compound & symmetry & case & theory & result \\
\hline
Si4SnO10 & P2/c & - & ML-r²SCAN & hole mass parallel to the c-axis 4.6 m0 \\
Cd4Se3S & R3m & at 300 K & ML-r2SCAN+rVV10 & percentage contribution of four-phonon processes to the scattering of heat-carrying phonons 42.5 \\
Si0.15625Ge0.75Sn0.09375/Si on Si0.875Sn0.125(110) & - & - & ML-HSE06+SOC & estimated energy gap of Si0.15625Ge0.75Sn0.09375 0.439 eV \\
FrK2Ba2LiSnAs4 & P-6, #174 & - & ML-r2SCAN+rVV10 shifted to the HSE06 gap & zero-frequency electronic refractive index 2.75 \\
Ba7Tc(BO3)6 & R-3 & - & ML-r²SCAN & Θ_D from the first moment of the phonon DOS 860 K \\
VNiTaO6 & P42nm, #102 & - & ML-r2SCAN+U & hole DOS mass m_dh 3.62 m0 \\
Mg3Sc5In3Sn10 & C2/m, #12 & - & ML-r²SCAN & elastic constant C33 99 GPa \\
Sr3EuIrO6 & R-3c, #167 & - & ML-r²SCAN & hole mass parallel to the c-axis 3.7 m0 \\